Rough figures, taken from calculations and perturbed at random

## hexagonal La2O3, complex of an empty O lattice site and a single N atom replacing O at nearest-neighbour separation
approximate HSE06 results
remark: a level of N_O–v_O may be missing
binding energy (positive if they attract) (N_O(-1) + v_O(+1) → N_O–v_O(0)): 0.54 eV

## wurtzite ZnO, nearest-neighbour pair of S substituting for O and S substituting for O
approximate HSE06 results
remark: the host may rearrange around S_O(+2)
energy released by the reaction S_O(0) + S_O(+2) → S_O–S_O(+2): 1.07 eV

## monoclinic HfO2, Li interstitial adjacent to the Y-on-Hf substitution
approximate HSE06 results
remark: some electrons of Y_Hf–Li_i(-2) may be the host's own; some electrons of Li_i(-1) may be the host's own
charge-conserving binding energy for Y_Hf(-1) + Li_i(-1) → Y_Hf–Li_i(-2): -0.16 eV

## zinc-blende AlAs, Au_int(-1)
approximate HSE06 results
migration barrier (in all three dimensions): 0.6 eV

## zinc-blende InP (space group F-43m), one N atom in place of a host P atom as a nearest neighbour of an extra H atom between lattice sites
approximate HSE06 results
binding energy (positive if they attract) (between neutral defects): 1.19 eV

## Al2O3, Ga atom at an interstitial site in charge state +3, θ-phase
approximate r2SCAN results
migration barrier (along [0 1 0]): 0.71 eV

## zinc-blende BN, Mg_B-Mg_B complex
approximate HSE06 results
charge-conserving binding energy for Mg_B(0) + Mg_B(0) → Mg_B–Mg_B(0): 0.61 eV

## diamond, Be_C-Mg_C pair
approximate HSE06 results
binding energy when E_F lies at the valence band's top: 5.8 eV

## α-GaN, manganese on the gallium site next to a vacant nitrogen site
approximate HSE06 results
binding energy (positive if they attract) (Mn_Ga(0) + v_N(+1) → Mn_Ga–v_N(+1)): 0.74 eV

## Cu2O (space group Pn-3m), nearest-neighbor pair of a vacancy on the O site and a V_Cu vacancy
approximate HSE06 results
remark: the host may rearrange around v_Cu(0)
binding energy with pair and constituents neutral: -0.24 eV

## 4H-SiC, single Si vacancy in the first coordination shell of Sc occupying one Si site
approximate HSE06 results
remark: Sc_Si–v_Si(-2) can rearrange into a lower defect; Sc_Si–v_Si(-3) can rearrange into a lower defect; Sc_Si–v_Si can rearrange into a lower defect
transition level for -2/-3 relative to the VBM: 2.69 eV

## LiTaO3, Ca on interstitial sites with charge +2, rhombohedral
approximate r2SCAN results
remark: In r2SCAN the search met a form with two or more host atoms on other elements' sites, 3.2 eV under the path's top
activation energy for migration (in all three dimensions): 4.63 eV